Estimates only: a machine-learned model predicted what each named method would give, and no value below is a calculation or measurement. Some random noise has been added.

With the ML-predicted r2SCAN functional, the work of separation (relaxed separated slabs minus the joined interface, per unit area, with the impurity on its preferred side) for the Ir(111)/Ta2C(0001) (anti-CdI2 structure) interface with H at a coverage of 2/3 ML (remark: not checked against measurements) works out to 3.39 J/m2.
In the case of silicon with a substitutional Y atom sitting right next to Cr at an interstitial site (remark: all defects neutral), the defect-defect binding energy from ML-predicted HSE06 is 2.1 eV.
For Mo-ended Mo3Si(110) (A15 structure) coated with Hf(0001), with N at a coverage of 1.18 ML at the boundary (remark: not checked against measurements), the ML-predicted r2SCAN work of separation (relaxed separated slabs minus the joined interface, per unit area, with the impurity on its preferred side) is 3.0 J/m2.
Within ML-predicted HSE06, the pair binding energy (energy of the isolated neutral defects minus that of the neutral pair) for the Ga-on-Si substitution next to an interstitial S atom in SiO2 (P3221) comes to 2.3 eV.
For the binding energy (cost of moving the two defects far apart, all species neutral) for SiGe, ordered as zinc blende (the real alloy is random) with Nb at a site normally held by Si sitting right next to the W_Si substitutional defect, the ML-predicted HSE06 value is 2.1 eV.
Within the ML-predicted HSE06 approximation, the binding energy (drop in energy from two distant neutral defects to one neutral pair) for hexagonal La2O3 with a single Na interstitial sitting right next to an empty La lattice site takes the value 5.9 eV.
Using ML-predicted HSE06, we find that the neutral binding energy (referenced to the two isolated neutral defects, positive if pairing is favoured) for a complex of interstitial Zn and a single N interstitial at nearest-neighbour separation in TiO2 (I41/amd) is 3.1 eV.
Note that the ML-predicted r2SCAN work of adhesion (energy per area to part the interface into relaxed surfaces, leaving the impurity where the energy is lower) for the Na(110)-on-Sc2O3(110) (bixbyite structure) interface carrying Si impurities at 1.0e15 cm⁻² (remark: not checked against measurements) is 0.91 J/m².
ML-predicted HSE06 puts the pair dissociation energy (energy needed to split the neutral pair into isolated neutral defects) for the Au-on-Si substitution directly beside the Ti_i defect in silicon at about 1.92 eV.
What does ML-predicted HSE06 give for the defect binding energy (pair and separate parts all uncharged, positive means bound) of the 1NN complex of an extra Sc atom between lattice sites with Be substituting for Si in Si? 2.5 eV.
In this work, the segregation energy per dopant atom for As on a host lattice site at the plane of contact between amorphous SiO2 and Si(001) (remark: an idealized interface; a learned potential made the glass) at the ML-predicted r2SCAN level is about -0.5 eV.
Our ML-predicted r2SCAN estimate of the minimum segregation energy (interface minus semiconductor interior, at the most favourable site) for the Co_i defect at an interface site in the Hf2Pd/Si(001) stack (remark: an idealized interface) is -1.6 eV.
For Cr(110)/Ta2C(0001) (anti-CdI2 structure) with 4.4e14 H atoms per square centimetre between film and substrate (remark: this method has passed no lab check, and failed one on pairs that react), ML-predicted r2SCAN+rVV10 gives the relaxed work of separation as 4.7 J/m2.
When Pt at an interstitial site and Cr on a host lattice site side by side in germanium is treated with ML-predicted HSE06, the binding energy (neutral pair relative to its separate neutral parts, positive if bound) is about 1.6 eV.
